Within ML-r2SCAN meta-GGA, tetragonal BiLaO$_{2}$Te in I4mm is found to have a heat of formation of -2.18 eV atom⁻¹.
Within ML-r2SCAN+rVV10, monolayer h-BN/RhTe$_{2}$ is found to have an unrelaxed work of separation W$_{sep}$ of 0.25 J m⁻².
hexagonal AgBiIr$_{6}$P$_{5}$Zn$_{5}$ in P$\bar{6}$2m was studied in ML-r2SCAN meta-GGA, where its shear modulus equals 56 GPa.
LiNb4Te8 in F-43m was studied in ML-r2SCAN+rVV10, where its bulk modulus B$_{0}$ equals 47.7 GPa.